- Ti$_2$ScLiO$_6$ (R3): ML-PBE0 (remark: without LO-TO splitting) highest zone-center phonon frequency 759 cm⁻¹
- C$_{13}$H$_9$F$_2$NO (Cm): ML-r²SCAN+rVV10 (remark: without LO-TO splitting) highest zone-center phonon frequency 3206 cm⁻¹